Calculated results with some random noise added

- tetragonal STO, S_i diffusion, net charge 0: approximate r2SCAN E_mig for 3D diffusion 0.48 eV
- rhombohedral LAO, H_i diffusion, singly positive: approximate r2SCAN E_mig for 3D diffusion 0.39 eV
- hexagonal lanthana, C_i diffusion, net charge +4: approximate HSE06 (remark: The lowest form's or the saddle's largest moves, in the smaller cell and then in HSE06, add up to over 0.8 Å, so HSE06's value is less sure) barrier to migration along the (0 0 1) plane 1.43 eV
- zinc-blende boron arsenide, Al_i diffusion, singly positive: approximate HSE06 (remark: In r2SCAN a form with the displaced host atom further from the guest, or the host further rearranged, lies up to 0.7 eV below the lowest compact form) E_mig for 3D diffusion 0.55 eV
- zircon-type hafnium silicate, Al_i diffusion, singly positive: approximate HSE06 E_mig for 3D diffusion 2.28 eV
- zinc-blende indium phosphide, N_i diffusion, singly positive, unpaired electrons: 2: approximate r2SCAN (remark: If the spin changes on the way, to 0 unpaired electrons, the barrier in r2SCAN could be as low as 1.08 eV; If the spin changes on the way, to 0 unpaired electrons, the barrier in HSE06 could be as low as 1.18 eV) E_mig for 3D diffusion 1.39 eV
- anatase titanium dioxide, diffusion of the La_Ti-V_Ti complex, net charge -5: approximate r2SCAN barrier to migration in the [1 0 0] direction 1.85 eV
- WC-type tantalum nitride, O_i diffusion: approximate r2SCAN (remark: In r2SCAN a form with the displaced host atom further from the guest, or the host further rearranged, lies up to 2.0 eV below the lowest compact form) barrier to migration in the [0 0 1] direction 4.34 eV
- wurtzite zinc oxide, diffusion of the F_O-V_O complex, singly positive: approximate HSE06 barrier to migration along the (0 0 1) plane 2.36 eV
- zircon-type ZrSiO4, H_i diffusion, singly positive: approximate r2SCAN barrier to migration in the [0 0 1] direction 0.26 eV
- ZrO2 [P21/c], Ta migration by the vacancy mechanism, monoclinic, on Zr's site, paired with a vacancy of Zr, charge -3: approximate r2SCAN barrier to migration in the [0 0 1] direction 3.14 eV
- polar orthorhombic hafnia, Sn_i diffusion, net charge 0: approximate HSE06 barrier to migration in the [1 0 0] direction 1.8 eV
- LiTaO3 [R3c], vanadium migration by the interstitial mechanism, rhombohedral, charge +2, unpaired electrons: 3: approximate r2SCAN E_mig for 3D diffusion 2.85 eV
- rutile germania, Ni_i diffusion, doubly positive, unpaired electrons: 2: approximate HSE06 (remark: By the program's test, r2SCAN's top is a crossing of two electronic states, and not a smooth saddle) barrier to migration in the [0 0 1] direction 1.43 eV
- fcc silver, F_i diffusion: approximate r2SCAN E_mig for 3D diffusion 0.6 eV
- zinc-blende gallium antimonide, O_i diffusion, net charge 0: approximate r2SCAN E_mig for 3D diffusion 1.47 eV